This document contains no calculations or measurements, only machine-learned estimates of what each named method would give. Some random noise has been added.

Here the segregation energy (dopant energy at the best interface site minus that inside the semiconductor) for a single Pt interstitial at the buried interface of CuAl2-covered Si(001) (remark: an idealized interface) is given by ML-predicted r2SCAN as about -2.8 eV.
With ML-predicted HSE06, the capture energy (drop in energy on adding one neutral interstitial to the neutral cluster) for the complex formed when the Pd_i defect joins the Al4V complex in germanium is 3.2 eV.
This section concerns a pair of adjacent defects in SnO comprising P occupying one Sn site and La at a site normally held by Sn, whose binding energy (separated minus paired, all defects neutral) in ML-predicted HSE06 is 0.56 eV.
According to ML-predicted HSE06, the defect-defect binding energy for a defect pair in Ge with Fe substituting for Ge next to Ta at an interstitial site (remark: all defects neutral) equals 3.1 eV.
The ML-predicted HSE06 data give the interstitial detachment energy (cost of moving the added interstitial far from the cluster, all species neutral) for a vacancy with four Sb on neighbouring lattice sites in Si (Fd-3m) with N at an interstitial site attached as 0.64 eV.
The table lists the ML-predicted HSE06 neutral complex binding energy for interstitial Zn and one O atom in an interstitial position on neighbouring sites in Ge as about 0.8 eV.
If you need the relaxed work of separation (impurity left on the energetically preferred surface) for Au(001) in contact with TaN-ended ε-Fe2N-type Ta2N(10-11) across an interface containing Ti impurities at 2.1e14 cm⁻² (remark: not checked against measurements), ML-predicted r2SCAN gives 2.2 J/m2.
If you need the segregation energy per atom (most stable interface position minus a position inside the semiconductor) for interstitial W at the interface that SiGe(001) forms with Pd3Pb (remark: an idealized interface), ML-predicted r2SCAN gives about -1.3 eV.
In the ML-predicted HSE06 description of one Co atom in an interstitial position and an extra Cu atom between lattice sites side by side in zinc-blende ZnS, the association energy (energy released on pairing, with all species neutral) is 0.81 eV.
System: calcium hexaboride-type YB6(111) covered first with 5.2 Al atoms per square nanometre and then with Bi(0001) (remark: not checked against measurements); functional: ML-predicted r2SCAN; impurity-modified work of separation: about 0.49 J/m2.
Within the ML-predicted HSE06 approximation, the defect-pair binding energy (all species neutral, positive for attraction) for the 1NN complex of an interstitial B atom with an extra Zr atom between lattice sites in bixbyite Y2O3 takes the value 2.35 eV.
The ML-predicted r2SCAN prediction for the segregation energy (final minus initial energy as the dopant leaves the semiconductor interior for the best interface site) of Ni at an interstitial site located at the Si(110)/Pd (fcc) boundary (remark: an idealized interface) is about -1.3 eV.
The ML-predicted HSE06 number for the stepwise interstitial binding energy of the defect in Si made by adding interstitial Al to a monovacancy with four P substituted in its first shell (remark: all defects neutral) is about 4.1 eV.
[ML-predicted HSE06] The vacancy-dopant cluster binding energy (amount by which the neutral cluster lies below all its isolated neutral parts) for the vacancy-dopant cluster P2As2V in germanium is 6.3 eV.
The ML-predicted r2SCAN result for the segregation energy (minimum dopant energy over interface sites minus its energy within the semiconductor) of In on a host lattice site at the boundary between Si(001) and a film of PtGe (remark: an idealized interface) is -1.2 eV.
As for one Pd atom in an interstitial position at the interface that Ge(111) forms with TaNi2 (relaxed from COD 1522278) (remark: an idealized interface), the segregation energy (final minus initial energy as the dopant leaves the semiconductor interior for the best interface site) with ML-predicted r2SCAN comes out at -2.1 eV.
